Task: estimate the ML-r²SCAN+rVV10 shifted to the HSE06 gap result for orthorhombic Cs₃RbAlSi₃As₅ (space group Ibam).
Answer: direct optical absorption coefficient α at λ = 589 nm 0.4 per μm

Q: What does ML-r²SCAN shifted to the HSE06 gap give for tetragonal AgCuTe₂S₄ (space group I4̄)?
A: The direct optical absorption coefficient α at λ = 589 nm is 24.1 per μm.

Task: estimate the ML-r²SCAN shifted to the HSE06 gap result for monoclinic RaSc₂F₈ (space group C2/m).
Answer: direct optical absorption coefficient α at λ = 589 nm 0.0 per μm

Q: What does ML-r²SCAN+rVV10 shifted to the HSE06 gap give for monoclinic Te₇H₅MoN₃O₂ (space group Cm)?
A: The direct optical absorption coefficient α at λ = 589 nm is 25.5 per μm.